Estimated by a model fitted to DFT

When an O interstitial neighboring Ni in an interstitial position (Oᵢ–Niᵢ) in monoclinic HfO₂ is calculated with estimated HSE (remark: shallow levels aren't counted), the trap level E_t − E_v (+1/0) is 1.87 eV.
When Hf replacing Al neighboring Br replacing N (Hf_Al–Br_N) in wurtzite AlN is calculated with ML-predicted HSE (remark: shallow levels aren't counted), the trap level E_t − E_v (+1/0) is 4.65 eV.
We ran ML-predicted HSE on Mg replacing Si neighboring As replacing Si (Mg_Si–As_Si) in 4H-SiC (remark: shallow levels aren't counted) and found that its trap level E_t − E_v (+1/0) is 0.31 eV.
When Fe in an interstitial position neighboring Cl in an interstitial position (Feᵢ–Clᵢ) in c-Si is calculated with ML-HSE (remark: shallow levels aren't counted), the trap level E_t − E_v (+1/0) is 0.98 eV.
When I replacing O neighboring Ba replacing La (I_O–Ba_La) in A-type La₂O₃ is calculated with estimated HSE (remark: shallow levels aren't counted), the trap level E_t − E_v (+6/+4) is 0.25 eV.
When Zn replacing Si neighboring Cu replacing Si (Zn_Si–Cu_Si) in alpha-quartz SiO₂ (No. 154) is calculated with estimated HSE (remark: shallow levels aren't counted), the trap level E_t − E_v (+1/0) is 0.46 eV.
When La replacing Zr neighboring Ba replacing Zr (La_Zr–Ba_Zr) in baddeleyite (ZrO₂) is calculated with estimated HSE (remark: shallow levels aren't counted), the trap level E_t − E_v (0/-1) is 0.89 eV.
When an Al-site vacancy neighboring Be replacing Al (V_Al–Be_Al) in theta-Al₂O₃ is calculated with surrogate HSE (remark: shallow levels aren't counted), the trap level E_t − E_v (0/-1) is 1.35 eV.